Please note that all values here are machine-learned estimates of the indicated method's results, not actual calculations or measurements. Some random noise has been added.

Evaluating the pair binding energy (energy released on pairing) for neutral pair from neutral constituents for Ba on Ge's site next to Br on Si's site in zinc-blende SiGe (F-43m, an ordered alloy) with ML-estimated HSE06 hybrid DFT gives 3.5 eV.
Result for the Te_O–H_O pair in rutile TiO2, ML-estimated HSE06 hybrid DFT level, pairing energy (neutral pair from neutral constituents, positive means attraction): about 0.15 eV.
As for the Sn_Si substitutional defect at the buried interface of HfGe (FeB type)-covered Si(001) (remark: an idealized interface), the segregation energy (best interface site versus semiconductor bulk, negative values favour pile-up) with ML-estimated r2SCAN meta-GGA comes out at -1.0 eV.
Density functional theory with ML-estimated r2SCAN+rVV10 puts the relaxed interfacial work of separation for LiNbO3(11-20) covered first with 9.8 atoms/nm² of sulfur and then with Cd(0001) (remark: this method failed a lab check: a work of adhesion's change between two substrates) at 0.6 J/m^2.
Using ML-estimated HSE06 hybrid DFT, we find that the binding energy of the complex for neutral pair from neutral constituents (energy released on pairing) for the (Sr_Si–Ag_i) defect complex in 3C-carborundum (F-43m, no. 216) is 2.90 eV.
Note that the ML-estimated HSE06 hybrid DFT binding energy (separated minus paired, all defects neutral) for one chromium atom in place of a host Mo atom with the W_Mo substitutional defect as its nearest neighbour in 1L-MoS2 is 0.8 eV.
We consider the boron-on-Si substitution located at the Si(111)/Ti5Sn3 boundary (remark: an idealized interface), for which the ML-estimated r2SCAN meta-GGA segregation energy is -1.1 eV.
This section concerns a vacancy decorated with two S and two Ga on adjacent substitutional sites in α-Ge, whose total binding energy (fully separated minus clustered, neutral charge states throughout) in ML-estimated HSE06 hybrid DFT is 5.68 eV.
The ML-estimated r2SCAN+rVV10 value of the work of separation after relaxation for the Fe(110)/CaO(001) interface after the addition of 7.9 chlorine atoms per square nanometre (remark: this method failed a lab check: a work of adhesion's change between two substrates) is 0.5 J/m^2.
In ML-estimated HSE06 hybrid DFT, the E_bind for neutral pair from neutral constituents (> 0 is attractive) associated with interstitial tungsten next to interstitial chlorine in A-La2O3 is 3.55 eV.
Result for the Sb(0001)/TaN-ended Ta2N(-12-11) interface after the addition of 2.9 atoms of magnesium per square nanometre (remark: not checked against measurements), ML-estimated r2SCAN meta-GGA level, interfacial work of separation: 1.5 J/m^2.
This section concerns Cu(111) deposited over manganese impurities at 7.1e14 cm⁻² on Nb2C(01-11) (remark: not checked against measurements), whose work of separation after relaxation in ML-estimated r2SCAN meta-GGA is 3.5 J/m^2.
System: Au(111) on MoN-ended MoN(11-20) with an amount of oxygen equivalent to 0.88 ML where the two meet (remark: this method has passed no lab check, and failed one on pairs that react); functional: ML-estimated r2SCAN+rVV10; interfacial work of separation (both surfaces relaxed, impurity retained by the one that binds it more strongly): 0.30 J/m^2.
In this work, the pairing energy for neutral defects (energy released on pairing) for Br on O's site next to Mg on Ti's site in rutile TiO2 (P42/mnm) at the ML-estimated HSE06 hybrid DFT level is about 3.7 eV.
We report the ML-estimated HSE06 hybrid DFT complex binding energy (neutral pair from neutral constituents, positive means attraction) for the Cr–B complex (Cr_{Ge}–B_{i}) in zinc-blende Si0.5Ge0.5 (long-range-ordered alloy) as 2.7 eV.
[ML-estimated HSE06 hybrid DFT] The binding energy (positive means attraction) for neutral defects for the (Na_Si + Ba_Si) complex in zinc blende SiGe (compositionally ordered alloy) is 1.70 eV.
